Estimates, from a fitted model

# ML-estimated bandgap [eV]; ML-estimated bulk modulus [gigapascals]; ML-estimated shear modulus [GPa]; ML-estimated thermal conductivity [W/(m K)]; ML-estimated ΔH_f [eV/atom]
Ca2FeBrO3 | 2.17 78 35.6 4.6 -2.6
NaPbSbSe3 | 1.11 32 15.3 0.47 -0.58
Lu3MgTaI2O13 | 3.94 110 52 1.3 -2.6
Hf0.74Ti0.26O2 | 3.69 180 95 3.2 -3.6
CuGa0.64In0.36S2 | 1.98 80 31.8 3.3 -0.69
La3W0.92Mo0.08Cl3O6 | 3.69 90 42.5 1.6 -3.1
Al3B3.75Fe0.25GdO12 | 4.51 190 91 7.1 -3.1
Cs2Cd3I8 | 3.29 11 5.4 0.33 -1.0
ordered AlZn1.5Hg0.5PS6 | 3.06 44 22.2 1.1 -0.8
SrZr3.96Hf0.04N6 | 1.91 170 111 4.2 -1.7
Al0.26Sc0.74N | 1.91 210 159 10 -2.0
CsNiCl2.82O0.18 | 3.24 22 9.9 0.8 -1.6
Cd0.9Hg0.1Ga2S4 | 3.30 47 23.3 2.1 -0.9
Li1.9CdAg0.1SnS4 | 2.74 42 16.2 2.9 -1.0
Ag2ZnS2 | 1.68 65 20.2 0.50 -0.42
Na2MnSn2S6 | 1.93 29 13.5 1.2 -0.9
Li0.94Zn0.05Ge1.95Co0.06N3 | 3.34 140 87 15 -0.48
CsNbMoO6 (Fd-3m, No. 227) | 3.21 72 36.2 1.5 -2.4
ordered ZnSi0.5Sn0.5As2 | 1.29 71 38.8 4.2 -0.26
Sr1.92Ba0.08GeSe2S2 | 2.70 37 19.2 0.9 -1.6
ClMnS6Y2 (P21/c, No. 14) | 1.46 52 24.8 1.5 -1.6
KAl(ClO3)4 | 7.61 20 12.5 1.8 -0.63
Cu2Zn0.89Sr0.11SnS4 | 1.52 69 28.1 2.9 -0.63
Ag0.95Na0.05GaO2 (R-3m, No. 166) | 2.90 160 46.0 5.2 -1.5